formula; symmetry; theory; mean vibrational frequency [1/cm]
triclinic AlBa3B3O9; P1; ML-r2SCAN meta-GGA; 482
monoclinic Bi2Pb2O2S3; C2/m; ML-r2SCAN meta-GGA; 171
orthorhombic Tb2SrS4; Pnma; ML-r2SCAN+rVV10; 176
C7H9AuN4S2; P-1; ML-r2SCAN meta-GGA; 1047
orthorhombic PdNa; P212121; ML-r2SCAN+rVV10; 134
cubic FeMo3; Pm-3n; ML-r2SCAN meta-GGA; 188
monoclinic Ca6TeSe2S3; C2/m; ML-r2SCAN+rVV10; 172
Mg2ZnTeO6; Immm; ML-r2SCAN meta-GGA; 388